crystal  space group  case  functional  remark  result
hexagonal MnTe (10-10) on hexagonal AgCoO2 (10-10)  -  -  ML-r2SCAN+rVV10 with HSE06 band edges  -  ΔE_v (MnTe relative to AgCoO2) 1.25 eV
orthorhombic C19H14NP  Amm2  -  ML-r2SCAN+rVV10  -  formation energy 0.06 eV per atom
tetragonal Ag2F8Sr  I422  neutral fluorine monovacancy (V_F), F-rich  ML-r²SCAN  -  formation energy E_f 2.05 eV
Cu2HgGeSeS3  Cm  Li on Hg's site  ML-HSE  further charges may be stable  (0/-1) acceptor level above the valence band 0.04 eV
Pr2Al7Fe6Si6  Pmc21  -  ML-GGA-PBEsol  -  ρ(300 K) 132 μΩ·cm
monoclinic BaCsPSe4  P2_1/m  Cs and Se on each other's sites, charge: 0  ML-r²SCAN  -  formation energy of a close antisite pair 3.47 eV
Ca(AsF6)F  P-1  -  ML-r²SCAN  -  hole effective mass m_h* 11.0 m_0
monoclinic GaNbO3  P2_1/m  -  ML-r²SCAN  -  formation energy -2.29 eV per atom